README: all listed values are machine-learned estimates of what the stated method would give and should not be cited as calculations or measurements. Some random noise has been added.

The table lists the estimated r²SCAN dopant segregation energy (best interface site relative to the semiconductor interior, negative if the interface is preferred) for the Pd_i defect where vanadium disilicide meets germanium(001) (remark: an idealized interface) as -2.4 eV.
With exchange and correlation described by estimated r2SCAN+rVV10, the film-substrate work of separation (including relaxation, with the impurity remaining on the surface where it is more stable) for a layer of nickel monoaluminide (110) on a substrate of lanthanum scandate (100) with a sheet density of 5.5e14 nitrogen atoms per cm² sandwiched between them (remark: this method failed a lab check: a work of adhesion's change between two substrates) is 2.2 J/m².
The estimated HSE06 value of the association energy for neutral pair from neutral constituents (positive means attraction) for Ru at an interstitial site neighboring F at an interstitial site in Ge (germanium) is 0.9 eV.
Evaluating the pair binding energy (positive means attraction) for neutral defects for a complex of Mg incorporated on the Sn sublattice and Ti incorporated on the Sn sublattice in cassiterite (SnO2) with estimated HSE06 gives 0.63 eV.
Entry for one tellurium atom in place of a host Si atom at the buried interface of titanium (hcp)-covered silicon(001) (remark: an idealized interface): estimated r²SCAN segregation energy per dopant atom = -1.6 eV.
Estimated E_b for neutral defects (positive = bound) for the Mo-vacancy pair (Mo_La–Vac_O) in A-La₂O₃ (estimated HSE06): 0.5 eV.
With exchange and correlation described by estimated r²SCAN, the interfacial segregation energy for the YRh (relaxed from COD 2310893)/silicon(111) heterointerface hosting beryllium at a site normally held by Si (remark: an idealized interface) is -1.9 eV.
If estimated HSE06 is used for antimony incorporated on the carbon sublattice adjacent to hydrogen incorporated on the carbon sublattice in 4H-SiC (#186), the resulting binding energy (positive if they attract) (between neutral defects) is 3.7 eV.
The estimated r2SCAN+rVV10 value of the relaxed interfacial work of separation for nickel(001) on bismuth oxychloride (001) with a sheet density of 9.3e14 sulfur atoms per cm² between them (remark: this method failed a lab check: a work of adhesion's change between two substrates) is 0.5 J/m².
The estimated r²SCAN number for the solute segregation energy (energy with the dopant at its preferred interface site less that with it in the semiconductor) of interstitial molybdenum placed at the a-ErLaO3-on-silicon(001) interface (remark: an idealized interface; a learned potential made the glass) is about -3.6 eV.
We report the estimated HSE06 pair binding energy (energy released on pairing) for neutral defects for S at the O position next to a Na interstitial in cubic In2O3 as about -0.1 eV.
